Throughout this document, values are a machine-learned model's estimates of what the named functional would produce, not calculations or measurements. Some random noise has been added.

Here the pairing energy for neutral pair from neutral constituents (positive = bound) for interstitial Cu next to interstitial vanadium in BN (F-43m) is given by ML-estimated hybrid DFT (HSE06) as 2.3 eV.
The entry for the Na (bcc)/Ge(110) interface with a single scandium interstitial (remark: an idealized interface) records the ML-estimated DFT (r2SCAN) segregation energy (minimum dopant energy over interface sites minus its energy within the semiconductor) as -2.8 eV.
Our ML-estimated hybrid DFT (HSE06) estimate of the cumulative binding energy for a vacancy whose nearest neighbours include two S and two In in Ge (remark: all defects neutral) is 6.16 eV.
Modelling P on Sn's site next to interstitial Ru in alpha-SnO (P4/nmm) with ML-estimated hybrid DFT (HSE06), one finds that the Eb (positive = bound) for neutral pair from neutral constituents is about 0.87 eV.
In this work, the E$_{bind}$ for neutral pair from neutral constituents (> 0 is attractive) for a vacancy of O next to Si on Be's site in wurtzite BeO (P63mc) at the ML-estimated hybrid DFT (HSE06) level is 0.6 eV.
Q: What is the ML-estimated hybrid DFT (HSE06) binding energy (positive if they attract) (between neutral defects) for S replacing O neighboring an O monovacancy in HfO₂ (Pca2₁, #29)? A: about 1.0 eV.
ML-estimated hybrid DFT (HSE06) pairing energy (neutral defects, energy released on pairing) for Ru_In-H_P in ZB InP: about 0.6 eV.
Modelling selenium substituting for Si sitting between the Ag3Sb film and the Si(111) surface (remark: an idealized interface) with ML-estimated DFT (r2SCAN), one finds that the interfacial segregation energy is about -2.09 eV.
